Surrogate-model predictions

[ML-hybrid DFT (HSE06)] m-hafnia, Nb atom occupying a Hf lattice site adjacent to a Zr atom occupying a Hf lattice site (Nb_Hf–Zr_Hf) (remark: shallow levels aren't counted): transition level above valence band (+1/0) = 3.75 eV
[ML-estimated hybrid DFT (HSE06)] α-aluminum oxide, Cl atom occupying an O lattice site adjacent to interstitial Cr (Cl_O–Crᵢ) (remark: shallow levels aren't counted): transition level above valence band (0/-1) = 7.78 eV
[ML-estimated hybrid DFT (HSE06)] aluminum nitride (AlN), B atom occupying an Al lattice site adjacent to interstitial Co (B_Al–Coᵢ) (remark: shallow levels aren't counted): transition level above valence band (+1/0) = 4.41 eV
[estimated hybrid DFT (HSE06)] zinc-blende GaAs (F-43m), Ta on Ga's site next to Y on Ga's site (remark: shallow levels aren't counted): transition level above valence band (+1/0) = 0.94 eV
[ML-hybrid DFT (HSE06)] diamond cubic Si (Fd-3m), Ag on Si's site next to Sn on Si's site (remark: shallow levels aren't counted): transition level above valence band (0/-1) = 0.77 eV
[ML-hybrid DFT (HSE06)] IGZO (InGaZnO₄) (P2/m, No. 10), Zr atom occupying a Zn lattice site adjacent to interstitial Co (Zr_Zn–Coᵢ), ordered mixed crystal (remark: shallow levels aren't counted): transition level above valence band (+3/+1) = 2.88 eV
[estimated hybrid DFT (HSE06)] ordered Hf₀.₅Zr₀.₅O₂ (Pc, No. 7), Ga atom occupying a Hf lattice site adjacent to a Re atom occupying a Hf lattice site (Ga_Hf–Re_Hf), ordered mixed crystal (remark: shallow levels aren't counted): transition level above valence band (-3/-4) = 5.19 eV
[ML-hybrid DFT (HSE06)] 3C-silicon carbide, Sn atom occupying a Si lattice site adjacent to interstitial Ni (Sn_Si–Niᵢ) (remark: shallow levels aren't counted): transition level above valence band (+1/0) = 0.91 eV
[ML-hybrid DFT (HSE06)] monoclinic zirconium dioxide (P2₁/c, No. 14), Ba atom occupying a Zr lattice site adjacent to a Si atom occupying a Zr lattice site (Ba_Zr–Si_Zr) (remark: shallow levels aren't counted): transition level above valence band (+1/0) = 0.6 eV